Machine-learning estimates for real and hypothetical materials.

a-Al-C (36 at.% C, balance Al, density 2.516 g/cm³) by ML-r2SCAN+rVV10 (remark: a learned potential made the glass) -> modulus of elasticity 187 GPa
Tb3CuGeSe7 (P6_3, No. 173), (0001) slab by ML-DFT (r2SCAN) (remark: 4f levels left out) -> ionization potential (IP) 5.5 eV
non-crystalline aluminum boron phosphorus oxide (Al0.84B0.12P0.04O1.54) by ML-r2SCAN+rVV10 (remark: a learned potential made the glass) -> modulus of elasticity 143 GPa
Al4WCr3 (Pmmm, No. 47) by ML-DFT (r2SCAN) -> Drude plasma energy ħΩ_p 2.7 eV
NdMg2(100) [Fd-3m] on top of Nb5Te4(110) [I4/m] by ML-r2SCAN+rVV10 (remark: this method failed a lab check) -> work of separation per unit area 1.4 J/m2
NbGeAs (Pnma, No. 62) by ML-DFT (r2SCAN) -> Drude plasma energy ħΩ_p 1.8 eV
RbTiPb4O7 (Amm2, No. 38) by ML-DFT (r2SCAN) -> CBM effective mass 0.8 m_0
Cr3W3Mo2 (C2/m, No. 12) by ML-DFT (r2SCAN) -> estimated Eg 0.0 eV